Estimates for ideal, clean interfaces

## hexagonal Sc₅Si₃ (0001)/β-BaO₂H₂ (001)
surrogate r2SCAN+rVV10 results
remark: this method failed a lab check: work of separation
W_sep: 1.7 J/m²

## Au (001) on an Al-ended LiAlO₂ (101) substrate
surrogate r2SCAN+rVV10 results
remark: this method failed a lab check: a work of adhesion's change between two substrates
W_sep: 0.94 J/m²

## α-Ga (111)/cubic FeNi₃ (111)
surrogate r2SCAN+rVV10 results
W_sep: 3.31 J/m²

## hexagonal Re (101̄0)/tetragonal TaTe₄ (110)
surrogate r2SCAN+rVV10 results
W_sep: 1.98 J/m²

## tetragonal Nb₄O₅ (101)/MoSi2-type TaNi₂ (110)
surrogate r2SCAN+rVV10 results
W_sep: 2.75 J/m²

## hexagonal NiSb (0001)/δ-Ni₂Si (101)
surrogate r2SCAN+rVV10 results
W_sep: 3.65 J/m²

## P-3m1 SrMg2Sb2(0001) on Pn-3m SiC2N4(111)
surrogate r2SCAN+rVV10 results
W_sep: 1.09 J/m²

## fcc Ag (111)/hexagonal Nb₂GaC (0001)
surrogate r2SCAN+rVV10 results
W_sep: 3.23 J/m²

## hexagonal Cr₂AlC (0001)/tetragonal Ta₂Ni (110)
surrogate r2SCAN+rVV10 results
W_sep: 5.73 J/m²

## Pd (111) on an AlN (101̄0) substrate
surrogate r2SCAN+rVV10 results
remark: this method failed its lab check
W_sep: 2.7 J/m²

## Fd-3m LaNi2(100) on Pnma TcP3(100)
surrogate r2SCAN+rVV10 results
remark: this method failed a lab check: work of separation
W_sep: 3.01 J/m²

## P63/mmc Zr(0001) on P-3m1 Ta2C(01-11)
surrogate r2SCAN+rVV10 results
W_sep: 4.44 J/m²